Surrogate-model predictions

According to ML-HSE06, the complex formed by a tin dopant on a hafnium site and a tungsten dopant on a hafnium site in orthorhombic HfO2 (hafnium oxide) (Pca21) has a binding energy (positive if they attract) (Sn_Hf(-2) + W_Hf(-3) → Sn_Hf–W_Hf(-5)) of -0.49 eV.

At the surrogate HSE06 level, B on Ga's site next to Ba on Ga's site in wurtzite GaN (P63mc) shows a binding energy (positive if they attract) (B_Ga(0) + Ba_Ga(+1) → B_Ga–Ba_Ga(+1)) of 1.22 eV.

At the ML-estimated HSE06 level, the complex formed by substitutional silicon and a carbon interstitial in cubic C (Fd-3m) shows a binding energy (positive if they attract) (Fermi level at the conduction band's bottom) of 2.79 eV.

At the ML-predicted HSE06 level, the complex formed by a phosphorus dopant on a nitrogen site and a vacancy on the nitrogen sublattice in 2H-AlN shows a binding energy (positive if they attract) (between neutral defects) of 0.66 eV.

According to ML-estimated HSE06, Au on Ge's site next to Sn on Ge's site in diamond-cubic Ge (Fd-3m) has a binding energy (positive if they attract) (Fermi level at mid-gap) of 0.18 eV.

According to estimated HSE06, the complex formed by substitutional tin and an iron interstitial defect in Si-I has a binding energy (positive if they attract) (between neutral defects) of -0.01 eV.

According to surrogate HSE06, the complex formed by a copper dopant on a gallium site and a vacancy on the oxygen sublattice in β-Ga2O3 (C2/m) has a binding energy (positive if they attract) (Cu_Ga(0) + v_O(+2) → Cu_Ga–v_O(+2)) of 0.88 eV.

At the ML-HSE06 level, the complex formed by an aluminum dopant on a carbon site and an aluminum dopant on a silicon site in 4H-SiC shows a binding energy (positive if they attract) (Al_C(+1) + Al_Si(-1) → Al_C–Al_Si(0)) of 1.03 eV.

According to ML-HSE06, the complex formed by a chlorine dopant on an arsenic site and a chromium interstitial defect in ZB GaAs has a binding energy (positive if they attract) (Cl_As(+2) + Cr_i(+1) → Cl_As–Cr_i(+3)) of -0.44 eV.

At the surrogate HSE06 level, C on Zr's site next to Mg on Zr's site in monoclinic ZrO2 (P21/c) shows a binding energy (positive if they attract) (between neutral defects) of 1.3 eV.

According to ML-HSE06, the complex formed by a chlorine dopant on a nitrogen site and a fluorine dopant on a nitrogen site in h-BN (P63/mmc) has a binding energy (positive if they attract) (between neutral defects) of 2.02 eV.

At the ML-HSE06 level, Ag on Al's site next to Cl on O's site in α-Al2O3 (R-3c) shows a binding energy (positive if they attract) (Ag_Al(0) + Cl_O(+1) → Ag_Al–Cl_O(+1)) of 1.21 eV.